Neural-network predictions:

ML-r²SCAN+rVV10 with HSE06 band edges run on orthorhombic K2S3 (110) grown on cubic BN (110) finished: valence offset (film less substrate) = 2.3 eV
ML-r2SCAN run on amorphous B62N38 (remark: a learned potential made the glass) finished: density = 3.1 g/cm³